orthorhombic Y₆Fe₇Ni₄Pt (Immm, #71) / ML-r2SCAN / ħω_p 2.26 eV
orthorhombic V₄In₂C (Pnnm, #58) / ML-r2SCAN / K0 122 GPa
rhombohedral Na₃Au₅S₄ (R-3m, #166) / ML-r2SCAN / rigidity modulus 8.3 GPa
Ir(001)/IrO₂(101) / ML-r²SCAN+rVV10 (remark: this method failed a lab check) / work of separation W_sep 3.47 J/m^2
ZrSnO4 (P2/c), interstitial Sn / ML-r²SCAN with HSE06 band edges (remark: further charges may be stable) / E(+/0) - E_VBM 3.99 eV
AgGePS (Pca21) / ML-r2SCAN (remark: without LO-TO splitting) / ω_max(Γ) 423 cm⁻¹
rhombohedral Rb₃Ce₃NpS₈ (R-3m, #166) / ML-r²SCAN+rVV10 / electron band mass 8.4 m_0
tetragonal MnTiGeO₆ (P4₂nm, #102) / ML-r²SCAN+U / K0 245 GPa
amorphous Si₂₅Ge₁₆Ag₅Te₅₄ / ML-r²SCAN with HSE06's shift (remark: a learned potential made the glass; this method failed a lab check) / predicted optical band gap Eg from the Tauc plot 0.68 eV
monoclinic SbY₃O₆(20-1) (C2, #5) / an ML model of the study of adsorption in HSE06 (starting from r²SCAN's structures) / HSE06 adsorption energy of OH 0.35 eV
Na2Ge2Te5 (C2/c), neutral Te vacancy, Te-rich / ML-r²SCAN+rVV10 / formation enthalpy 0.73 eV
amorphous 32.5La₂O₃–43.7PbO–23.8HfO₂ (mol%) / ML-r²SCAN+rVV10 (remark: a learned potential made the glass) / volumetric mass density 7.48 g cm⁻³
β-Ga₁.₅Al₀.₅O₃/β-Ga₀.₇₅Al₁.₂₅O₃ heterojunction, pseudomorphic on β-Ga₂O₃(001) / an ML model of a dielectric-dependent hybrid+SOC (remark: this method failed a lab check) / VBM of the first layer relative to the second layer 0.21 eV
amorphous Al₀.₄₇Si₀.₃₅Zr₀.₁₈O₁.₀₁₅N₀.₅ / ML-r²SCAN with HSE06's shift (remark: a learned potential made the glass; this method failed a lab check) / predicted optical band gap Eg from the Tauc plot 4.09 eV
As(01-12) contact to monolayer GaSe / ML-r²SCAN+rVV10 with HSE06 band edges (remark: this method failed a lab check) / n-type barrier height 1.06 eV
orthorhombic GdCoAl₄(012) (Pmma, #51) / ML-r2SCAN / surface energy per unit area 1.55 J/m^2
amorphous Ti59Ge32Al4La5 oxide / ML-r2SCAN (remark: a learned potential made the glass) / total dielectric constant (electronic + ionic) 17.6
Ni(110) contact to monolayer SnS / ML-r²SCAN+rVV10 / unrelaxed interfacial cleavage energy 3.32 J/m^2
RhO₂ contact on SiGe(110) / ML-r2SCAN / interface energy per unit area -5.58 J/m^2
ScNbO4 (P2/c), interstitial Cu / ML-DD-RSH-CAM (remark: further charges may be stable) / E(+/0) - E_VBM 5.06 eV
orthorhombic MgZn₂Si₄As₂ (Pna2₁, #33) / ML-HSE06 / predicted Eg 1.12 eV
cubic cesium monosilicide (P-43n, #218), interstitial silicon, growth conditions giving the lowest defect formation energy / ML-r²SCAN with HSE06 band edges (remark: further charges may be stable) / formation energy ΔEf with the Fermi level at the center of the bandgap 1.94 eV
tetragonal CaPtCrO₄ (P4₁22, #91) / ML-r²SCAN+U / K0 148 GPa
tetragonal LaCa₁₂ (I4/mmm, #139) / ML-r2SCAN / ħω_p 2.27 eV